Machine-learning estimates, not calculations

{"formula": "zinc-blende ZnS", "case": "nearest-neighbor pair of a F_i interstitial and a germanium atom occupying a zinc site", "xc": "ML-estimated HSE06", "reaction energy gain for Ge_Zn(+2) + F_i(-1) → Ge_Zn–F_i(+1) [eV]": 1.16}
{"formula": "AlN", "sg": "P63mc", "case": "P interstitial in the +1 charge state, wurtzite", "xc": "estimated r2SCAN", "rate-limiting migration barrier [eV]": 1.27}
{"formula": "zinc-blende GaSb", "sg": "F-43m", "case": "Cl on Sb's site next to a vacancy of Ga", "xc": "estimated HSE06", "binding energy (positive if they attract) (Cl_Sb(+2) + v_Ga(-2) → Cl_Sb–v_Ga(0)) [eV]": 1.8}
{"formula": "α-Al2O3", "case": "Ag at a site normally held by Al and a vacant Al site side by side", "xc": "ML-HSE06", "binding energy (positive if they attract) (Ag_Al(-1) + v_Al(0) → Ag_Al–v_Al(-1)) [eV]": 1.04}
{"formula": "SiC", "case": "Cu_Si–V_Si complex in charge state 0, 4H", "xc": "ML-estimated r2SCAN", "diffusion barrier [eV]": 3.88}
{"formula": "rhombohedral LaAlO3", "case": "single Nb atom replacing La in the first coordination shell of a single Cd atom replacing La", "xc": "surrogate HSE06", "remark": "shallow levels aren't counted", "E_C − ε(+2/+1) [eV]": 5}
{"formula": "rock-salt TiN", "case": "Zr_N-V_N pair", "xc": "ML-estimated r2SCAN", "hopping barrier for long-range diffusion [eV]": 4.26}
{"formula": "C-type Y2O3", "case": "Ca on Y's site next to interstitial C", "xc": "estimated HSE06", "remark": "shallow levels aren't counted", "0/-1 ionization level above the VBM [eV]": 3.23}
{"formula": "Hf0.5Zr0.5O2 in hafnia's polar orthorhombic form, with Hf and Zr in alternate (001) planes", "case": "Na on the Zr site beside Fe replacing a Zr atom", "xc": "ML-predicted HSE06", "complex binding energy, Fe_Zr(-1) + Na_Zr(-3) → Fe_Zr–Na_Zr(-4) [eV]": -0.27}
{"formula": "monoclinic HfO2", "case": "first-neighbour pair formed by the Be interstitial and Si occupying one Hf site", "xc": "estimated HSE06", "binding energy of the pair in charge state -1 [eV]": 1.63}
{"formula": "zinc-blende BAs", "case": "vanadium interstitial migration, +1 charge state", "xc": "ML-predicted hybrid DFT (HSE06)", "migration barrier [eV]": 2.48}
{"formula": "hexagonal La2O3", "sg": "P-3m1", "case": "Nb on La's site next to interstitial vanadium (V, which isn't a vacancy)", "xc": "ML-predicted hybrid DFT (HSE06)", "remark": "shallow levels aren't counted", "transition level ε(5+/4+) measured from the VBM [eV]": 2.62}
{"formula": "β-Si3N4", "case": "complex of aluminum replacing a silicon atom and sodium on the silicon site", "xc": "ML-HSE06", "remark": "shallow levels aren't counted", "position of the -2/-3 level above the VBM [eV]": 2.61}
{"formula": "rutile GeO2", "sg": "P42/mnm", "case": "Cl on O's site next to Mg on Ge's site", "xc": "ML-predicted HSE06", "binding energy, neutral complex from neutral partners [eV]": 4.03}
{"formula": "germanium", "case": "B_Ge-N_i complex", "xc": "estimated HSE06", "remark": "shallow levels aren't counted", "0/-1 level below the conduction band minimum [eV]": 0.06}
{"formula": "zinc-blende GaAs", "case": "Hf(i), q = +1", "xc": "estimated r2SCAN", "kinetic barrier to long-range diffusion [eV]": 2.01}